ML-r²SCAN+rVV10 predicts that NaFe6Sb4 (space group P-6m2, No. 187) has a shear modulus of 27.4 GPa. ML-r²SCAN+U gives elpasolite Cs2KCoF6 (remark: without LO-TO splitting) a highest zone-center phonon frequency of 522 cm⁻¹. ML-r²SCAN with HSE06 band edges gives a Ti3Ga contact on SiGe(100) (remark: this method failed a lab check) an electron barrier of 0.50 eV. ML-DFT (r2SCAN) predicts that VN on GaN(000-1) has an interface energy of 1.08 J/m². ML-DFT (r2SCAN) predicts that Pd2InTe (space group P21/c) has a shear modulus of 26.6 GPa. ML-r²SCAN with HSE06 band edges gives O vacancy in Ba4RhNpO8 (space group Cmmm) (in the growth that favours it most) (remark: further charges may be stable) a formation energy with Fermi level in mid gap of 1.68 eV. ML-r²SCAN+rVV10 with HSE06 band edges predicts that Bi on Sc's site in ScBiS3 (space group Cmc21) (in the growth that favours it most) (remark: further charges may be stable) has a formation energy with Fermi level in mid gap of 0.07 eV. ML-r²SCAN with hybrid band edges gives GaN covered by amorphous Y0.9P0.1O1.5 (remark: a learned potential made the glass; this method failed a lab check) an electron barrier of 1.76 eV.